Surrogate-model predictions

1. tetragonal lanthanum oxychloride (001)/hexagonal SrAs(10-10) interface: ML-predicted r²SCAN+rVV10 work of separation 0.6 J/m²
2. cubic silver(100)/orthorhombic BaCu2S2(100) interface: ML-predicted r²SCAN+rVV10 (remark: this method failed a lab check: work of separation) work of separation 1.5 J/m²
3. cubic lanthanum monosulfide (100)/orthorhombic PtGeSe(010) interface: ML-predicted r²SCAN+rVV10 (remark: this method failed a lab check: work of separation) work of separation 1.8 J/m²
4. orthorhombic hafnium digermanide (021)/hexagonal vanadium phosphide (10-10) interface: ML-predicted r²SCAN+rVV10 work of separation 1.9 J/m²
5. cubic yttrium dodecaboride (100)/cubic copper(111) interface: ML-predicted r²SCAN+rVV10 work of separation 3 J/m²
6. I41/a ZrGeO4(112) on I41/amd ThSiO4(100): ML-predicted r²SCAN+rVV10 work of separation 2 J/m²
7. Im-3m Na(110) on P-6m2 MoC(11-20): ML-predicted r²SCAN+rVV10 work of separation 1.5 J/m²
8. titanium disilicide (010) [Cmcm]/cubic lead(100) interface: ML-predicted r²SCAN+rVV10 work of separation 1.6 J/m²
9. tungsten(111) [Im-3m]/hexagonal trititanium aluminide (10-10) interface: ML-predicted r²SCAN+rVV10 work of separation 5.1 J/m²
10. cubic sodium(110)/cubic calcium sulfide (100) interface: ML-predicted r²SCAN+rVV10 (remark: this method failed a lab check: work of separation) work of separation 0.3 J/m²
11. cubic LuMg(100)/cubic barium zirconate (100) interface: ML-predicted r²SCAN+rVV10 (remark: this method failed a lab check: work of separation) work of separation 2 J/m²
12. tetragonal cobalt distannide (100)/tetragonal tin monoxide (001) interface: ML-predicted r²SCAN+rVV10 (remark: this method failed a lab check: work of separation) work of separation 0.4 J/m²
13. hexagonal molybdenum mononitride (10-10)/tetragonal AgIn5Se8(001) interface: ML-predicted r²SCAN+rVV10 (remark: this method failed a lab check: work of separation) work of separation 0.8 J/m²
14. tetragonal diiron boride (001)/titanium disilicide (010) [Cmcm] interface: ML-predicted r²SCAN+rVV10 work of separation 5 J/m²
15. Fm-3m PbS(100) on P6/mmm Li3N(10-10): ML-predicted r²SCAN+rVV10 work of separation 0.9 J/m²
16. cobalt aluminide (110)/scheelite-structured calcium molybdate (001) interface: ML-predicted r²SCAN+rVV10 (remark: this method failed a lab check: a work of adhesion's change between two substrates) work of separation 1.1 J/m²
17. Ccce AuSn4(110) on P-4m2 HgCdTe2(100) [zincblende (110)]: ML-predicted r²SCAN+rVV10 (remark: this method failed a lab check: work of separation) work of separation 0.5 J/m²
18. hexagonal pentatitanium trisilicide (10-11)/orthorhombic indium monosulfide (010) interface: ML-predicted r²SCAN+rVV10 (remark: this method failed a lab check: work of separation) work of separation 3 J/m²
19. tetragonal zinc cyanamide (110)/rhombohedral RbTmO2(10-14) interface: ML-predicted r²SCAN+rVV10 work of separation 0.7 J/m²
20. orthorhombic BiGaO3(100)/tetragonal CuBS2(101) interface: ML-predicted r²SCAN+rVV10 work of separation 1 J/m²
21. cubic zinc selenide (111)B/hexagonal CaIn2P2(0001) interface: ML-predicted r²SCAN+rVV10 work of separation 1.1 J/m²
22. orthorhombic platinum monogermanide (001)/monoclinic arsenic telluride (001) interface: ML-predicted r²SCAN+rVV10 (remark: this method failed a lab check: work of separation) work of separation 0.8 J/m²
23. cubic vanadium dihydride (111)/orthorhombic indium vanadate (011) interface: ML-predicted r²SCAN+rVV10 (remark: this method failed a lab check: work of separation) work of separation 1.5 J/m²
24. P63/mmc Be(0001) on I4/m Ti5Te4(110): ML-predicted r²SCAN+rVV10 work of separation 1 J/m²
25. cubic aluminum(110)/cubic rubidium sulfide (110) interface: ML-predicted r²SCAN+rVV10 (remark: this method failed a lab check: work of separation) work of separation 0.7 J/m²
26. Cmcm YGe(001) on P63/mmc MoSe2(0001): ML-predicted r²SCAN+rVV10 (remark: this method failed a lab check: work of separation) work of separation 0.7 J/m²
27. orthorhombic dinickel germanide (001)/orthorhombic SrSi6N8(010) interface: ML-predicted r²SCAN+rVV10 (remark: this method failed a lab check: work of separation) work of separation 2.7 J/m²
28. Os(0001) on SrMoO4(112) (scheelite structure): ML-predicted r²SCAN+rVV10 (remark: this method failed a lab check: a work of adhesion's change between two substrates) work of separation 0.9 J/m²
29. Pnma SrHfO3(010) on I-42d CdGeAs2(100): ML-predicted r²SCAN+rVV10 work of separation 1.2 J/m²
30. rhombohedral nickel subsulfide (10-11)/tetragonal cadmium tin phosphide (110) interface: ML-predicted r²SCAN+rVV10 (remark: this method failed a lab check: work of separation) work of separation 1.1 J/m²
31. rhombohedral RbSmSe2(10-14)/cubic tin telluride (100) interface: ML-predicted r²SCAN+rVV10 work of separation 0.6 J/m²
32. tetragonal V3B2(110)/trigonal neodymium oxyselenide (01-11) interface: ML-predicted r²SCAN+rVV10 (remark: this method failed a lab check: work of separation) work of separation 2.1 J/m²